Estimates, from a fitted model

Columns: ML-estimated melting point [K]; ML-estimated volume per atom [Å³]; ML-estimated highest phonon frequency ω_max [THz]
Hg$_{3}$Bi$_{2}$S$_{2}$ 660 26.7 7.85
BeGeP2 1600 17.40 18.1
CIBr 410 30.2 28.2
Fm-3m Ni3Li 1300 11.09 11.4
Y3Ag4Sn4 1500 22.7 5.61
Tl$_{3}$MnI$_{5}$ 650 38.4 3.96
Cs$_{3}$AgS$_{2}$ 910 39.3 8.67
In$_{3}$Ru$_{2}$ 1400 18.33 6.93
SbP$_{3}$ 940 21.7 12.8
K$_{3}$EuI$_{6}$ 820 45.3 4.70
Ge$_{0.3}$Sn$_{0.7}$Sb$_{2}$Te$_{4}$ 810 31.4 5.02
Y$_{2}$Pd 1300 25.4 4.86
CdAg$_{2}$Te$_{4}$Ge 910 31.0 6.66
Al2SeO2 1800 14.71 22.2
CeGd 1200 33.5 3.98
Re$_{2}$Ni 2300 13.43 7.06
Bi$_{2}$Ir$_{3}$Se$_{2}$ 1300 20.8 7.08
Cs2KBr3 880 40.3 3.17
Zr$_{3}$P$_{2}$ 2300 18.34 11.3
F 78 15.15 33.2
HfRh2 2100 15.79 7.76
CaCd$_{2}$ 970 25.7 5.17
La$_{2}$Pt 1400 29.2 4.13
La$_{2}$P$_{3}$F$_{21}$ 530 14.61 27.9
AlN$_{2}$ 1700 7.98 30.4
RhBr$_{3}$ 730 25.5 7.40
Pt3Sb 1500 16.34 5.43
cubic GdY (Pm$\bar{3}$m) 1500 32.6 3.64
O$_{2}$RbY 2100 16.95 14.1
Dy$_{5}$Te$_{3}$Cl$_{9}$ 1200 27.8 7.77
Tl$_{2}$Sn(TaSe$_{3}$)$_{2}$ 1100 25.9 6.96
Cs$_{1.41}$Rb$_{0.59}$ 310 105.2 4.19